| formula | space group | functional | electronic polarizability α$_e$ [Å³ per formula unit] |
|---|---|---|---|
| BiSc$_3$(BO$_3$)$_4$ | R$\bar{3}$ | ML-HSE06 | 23.9 |